In (I4/mmm), dilute As solute / ML-DFT-r2SCAN / impurity solution energy relative to its pure element: 0.44 eV
Ga2TiO5 (Pnma), neutral Ti vacancy, Ti-rich / ML-DFT-r2SCAN / formation energy E_f: 14.19 eV
K2O (Fm-3m), (211)-oriented surface, from the bulk band edges / ML-r2SCAN+rVV10 / ionization potential (IP): 2.17 eV
tetragonal Nb21S8 (100) contact on TiO2 (100) (P42/mnm) / ML-r2SCAN+rVV10 with HSE06 band edges (remark: this method failed a lab check) / Schottky barrier Φn: 0.47 eV
amorphous As-Te-Ge-Se (32 at.% Te, 20 at.% Ge and 10 at.% Se, balance As) / an ML model of a learned potential / ρ: 4.93 g cm⁻³
AcCu2Ag3GeO2F10 (I4/mmm) / ML-DFT-r2SCAN / bulk elastic modulus: 83 GPa
Zr7Al16V5Ni7 (P3m1), migration of the Al interstitial, path: the easiest / ML-r2SCAN on a learned potential's paths / migration barrier Em: 1.04 eV
TaNi2 on ZnO (000-1) / ML-DFT-r2SCAN / interface energy: -0.35 J m⁻²
InGaP (In fraction 0.4375)–Ge heterointerface grown on GaP(110) / ML-HSE06 + spin-orbit coupling (remark: this method failed a lab check) / ΔEc (second layer relative to the first layer): -0.20 eV
Y2V2Si3O12 (I-42d) / ML-DFT-r2SCAN / formation enthalpy: -3.20 eV per atom
Pt3Bi2S2 (C2/m), (001)-oriented surface / ML-RPBE / hydrogen adsorption energy calculated with the RPBE functional: 0.31 eV
Co (0001) bonded to ZrSiO4 (101) (zircon structure) / ML-r2SCAN+rVV10 (remark: this method failed a lab check) / ideal work of separation (W_sep): 1.33 J m⁻²